{"compound": "Cs₂Rb₂Ni₃PdSe₆", "space_group": "Fmmm", "method": "ML-DFT-HSE06", "estimated band gap [eV]": 1.89}
{"compound": "Ba2Ag2SSeF2", "space_group": "C2", "method": "ML-DFT-HSE06", "estimated band gap [eV]": 2.29}